Predictions of a model fitted to DFT for known or invented materials.

ML-r2SCAN+U predicts that IrSi2(PO4)3 [P42/mnm] has a K0 of 147 GPa. ML-r2SCAN predicts that palladium containing dissolved scandium at 750 kelvin has a grain boundary segregation free energy of -0.05 eV. ML-r2SCAN+rVV10 predicts that Au(001) on Ga-ended Ti2GaC(0001) (211 MAX structure) (remark: this method failed a lab check) has an interface separation energy of 2.76 J/m2. ML-RPBE predicts that the (011) surface of orthorhombic LaCd2ZnP3 [Amm2] has a ΔE_H (RPBE) of 0.25 eV. ML-HSE06 gives monoclinic Cs4Ga9Se9 [P2] an estimated band gap of 1.27 eV. ML-r2SCAN predicts that the (001) surface of BaPbSn2Se3S [P21] has a surface energy γ of 0.23 J/m2. ML-r2SCAN gives rhombohedral La3MgAl8 [R3m] an estimated band gap of 0.00 eV. ML-r2SCAN+rVV10 predicts that a Ni (111) coating on C-terminated MoC (0001) (tungsten carbide structure) (remark: this method failed a lab check) has an interface separation energy of 5.95 J/m2. ML-r2SCAN, quasi-harmonic to first order predicts that orthorhombic CuP [Pnma] has a r²SCAN orientation-averaged coefficient of linear thermal expansion at 300 K of 13.2 ppm/K. ML-r2SCAN+rVV10 with HSE06 band edges predicts that a CuAu (101) coating on CeO2 (111) (fluorite structure) has an Ec − EF at the interface of 0.86 eV. ML-r2SCAN+rVV10 predicts that non-crystalline 50Al2O3–33.3BaO–16.7B2O3 (mol%) (remark: a learned potential made the glass) has a density ρ of 3.45 g cm⁻³. ML-PBEsol+U predicts that tetragonal SrCu2OSe [P4/nmm] has a static dielectric constant ε0 of 18.4. ML-r2SCAN+rVV10 with HSE06 band edges gives I4/m Ga2Te5(101) on Pnma YScO3(001) a valence-band offset (Ga2Te5 minus YScO3) of 2.02 eV. ML-r2SCAN gives SrZnOTe [P63mc] a static dielectric constant ε0 of 10.7. ML-r2SCAN+D3 gives amorphous Te13As14Ga73 (remark: a learned potential made the glass) a formation energy per atom of -0.33 eV/atom. ML-r2SCAN gives a-Al2O3 covered by largely disordered Zr3Zn (remark: a learned potential made the glass; this method failed a lab check) an effective workfunction Φ_eff of 3.67 eV. ML-r2SCAN gives Ho3TmIn2Ni3Au [R3m] a G of 37.7 GPa. ML-r2SCANh predicts that Na3PO4 [P213] has a high-frequency dielectric constant ε∞ of 2.21. ML-r2SCAN+rVV10 predicts that the Ir (100)/VN (100) interface, lattice match 2 (remark: this method failed a lab check) has a work of separation per unit area of 3.19 J/m2. ML-r2SCAN gives monoclinic magnesium hydrogen sulfate [P21/c] a static dielectric constant ε0 of 4.79. ML-HSE06 gives orthorhombic ZnAl4As4S [Cmc21] an estimated band gap of 2.39 eV. ML-r2SCAN with HSE06 band edges predicts that a B-on-Mg antisite defect (B_{Mg}) in orthorhombic MgCoBO4 [Pnma] (remark: further charges may be stable) has a (−/0) charge transition level above the VBM of 4.02 eV. ML-r2SCAN+U predicts that orthorhombic MnNiO3 [Ibca] has a K0 of 199 GPa. ML-r2SCAN gives H in Pt at 550 K a grain boundary segregation free energy of -0.14 eV.